Estimated by a model fitted to DFT

{"compound": "L12-ordered CuAu₃ (111)/hexagonal YB₂ (101̄1) interface", "method": "ML-predicted r²SCAN+rVV10", "work of separation W_sep [J m-2]": 2.49}
{"compound": "NaCl-type ThP (100)/cubic CdS (100) interface", "method": "ML-predicted r²SCAN+rVV10", "remark": "this method failed a lab check: work of separation", "work of separation W_sep [J m-2]": 1.38}